Estimated by a model fitted to DFT

P6_422 TaSi2(10-10) deposited on R-3m NaLuS2(0001) by ML-predicted r2SCAN+rVV10 (remark: this method failed a lab check: work of separation) → work of separation 1.13 J/m²
Fd-3m LaRh2(111) deposited on I4/mmm TiH2(101) by ML-predicted r2SCAN+rVV10 → work of separation 2.1 J/m²
Pm-3n V3Sb(100) on P63/mmc NiSb(0001) by ML-predicted r2SCAN+rVV10 → work of separation 3.9 J/m²
Fm-3m Au(111) deposited on P-42_1c Pd4S(100) by ML-predicted r2SCAN+rVV10 → work of separation 2.8 J/m²
Pnma ScAlO3(001) deposited on P4_2/mnm GeO2(100) by ML-predicted r2SCAN+rVV10 → work of separation 2.29 J/m²
P2_13 OsSi(110) deposited on Pnma SrHfO3(001) by ML-predicted r2SCAN+rVV10 → work of separation 1.83 J/m²
Fm-3m Co2MnSn(100) deposited on Fm-3m TiC(100) by ML-predicted r2SCAN+rVV10 → work of separation 4.57 J/m²
R-3m PtTe(0001) deposited on Cmcm CaSO4(100) by ML-predicted r2SCAN+rVV10 (remark: this method failed a lab check: work of separation) → work of separation 0.25 J/m²
P4_2/mnm SnO2(101) deposited on P2_1/c Pb2O3(10-2) by ML-predicted r2SCAN+rVV10 → work of separation 1.13 J/m²
Fm-3m Xe(110) deposited on C2/m Al2O3(100) by ML-predicted r2SCAN+rVV10 → work of separation 0.15 J/m²
F-43m BN(100) deposited on Pnma Sr3SiO(010) by ML-predicted r2SCAN+rVV10 → work of separation 2.49 J/m²
Im-3m Ta(100) deposited on F-43m ZnSe(110) by ML-predicted r2SCAN+rVV10 (remark: this method failed a lab check: work of separation) → work of separation 2.38 J/m²
Pnma PtSi(101) deposited on P6_3/mmc ScTe(10-10) by ML-predicted r2SCAN+rVV10 → work of separation 1.26 J/m²
Pnma PtSi(101) deposited on Cmc2_1 MoP2(010) by ML-predicted r2SCAN+rVV10 → work of separation 1.71 J/m²
C2/m TaSb2(10-1) deposited on P4/mmm TaRu(101) by ML-predicted r2SCAN+rVV10 → work of separation 2.43 J/m²
I4_1/amd YSi2(101) deposited on P2_1/m HfTe3(001) by ML-predicted r2SCAN+rVV10 → work of separation 0.96 J/m²